| Crystal | Symmetry | Case | Theory | ΔEf [eV] |
|---|---|---|---|---|
| Ga2SbAs | #115 | neutral V_Ga center, Ga-rich | ML-r²SCAN+rVV10 | 2.34 |